Estimated by a model fitted to DFT

MgO (Fm-3m), As on O's site next to interstitial vanadium (V, which isn't a vacancy)
functional: ML-predicted HSE06
binding energy of the complex (positive means attraction) for As_{O}[−1] + vanadium_{i}[+2] ⇌ (As_{O}–vanadium_{i})[+1]: 1.72 eV

2H-WSe2 (P63/mmc), one F atom in an interstitial position adjacent to a single Ga atom replacing W
functional: ML-estimated HSE06
pair binding energy for a Fermi level at mid-gap: -0.36 eV

beta-Si3N4 (P63/m), complex of a Si atom occupying a N site and a K_i interstitial
functional: ML-predicted HSE06
association energy for Si_N(-1) + K_i(+1) → Si_N–K_i(0): 1.04 eV

wurtzite GaN, N on Ga's site next to interstitial Ga
functional: surrogate HSE06
remark: shallow levels aren't counted
ε(+2/+1) measured down from the conduction band edge: 1.26 eV

HfSiO4 (I41/amd), Be at a Si site paired with a Ga atom occupying an O site
functional: ML-predicted HSE06
energy gain upon Be_Si(-2) + Ga_O(+1) → Be_Si–Ga_O(-1): 2.38 eV

wurtzite AlN, Ca on Al's site next to interstitial Mn
functional: ML-estimated HSE06
complex binding energy for total charge -1: 0.37 eV

monoclinic HfO2, complex of P on the O sublattice and a single Sn atom replacing Hf at nearest-neighbour separation
functional: ML-predicted HSE06
pair binding energy (P_O(+3) + Sn_Hf(0) → P_O–Sn_Hf(+3)): 0.87 eV

zinc-blende GaSb, Mg substituting for Ga paired with Ni replacing a Ga atom
functional: surrogate HSE06
fixed-charge binding energy (q = -1): -0.03 eV

3C-SiC, Ba_Si-Cl_i complex
functional: surrogate HSE06
binding energy of the -1 complex: 1.84 eV

zircon, ZrSiO4, first-neighbour pair formed by Mn occupying one Si site and substitutional Mn on the Si site
functional: estimated HSE06
remark: shallow levels aren't counted
0/-1 charge-state transition energy above the VBM: 2.96 eV

h-BN (P63/mmc), one Cu atom in an interstitial position paired with Hf occupying one B site at nearest-neighbour distance
functional: ML-estimated HSE06
remark: shallow levels aren't counted
energy of the +2/+1 transition above the valence band top: 2.64 eV

bixbyite Y2O3, extra, interstitial C atom beside a F_O substitution
functional: ML-predicted HSE06
binding energy of the +3 complex: -0.3 eV

InP (F-43m), In-site Nb with an adjacent In vacancy carrying total charge -2, zinc-blende
functional: estimated HSE06
migration barrier: 1.8 eV

SiGe, ordered as zinc blende (the real alloy is random), Sn occupying one Ge site directly beside a vacancy left by a missing Ge atom
functional: estimated HSE06
binding energy in the neutral charge state: 0.46 eV

α-Al2O3, B_Al-Al_i complex
functional: ML-estimated HSE06
binding energy (positive if they attract) (B_Al(-2) + Al_i(0) → B_Al–Al_i(-2)): 4.3 eV

germanium-I, complex of a substitutional Mg atom and interstitial vanadium
functional: surrogate DFT-HSE06
binding energy (positive if they attract) (Mg_Ge(-2) + vanadium_i(+2) → Mg_Ge–vanadium_i(0)): 1.47 eV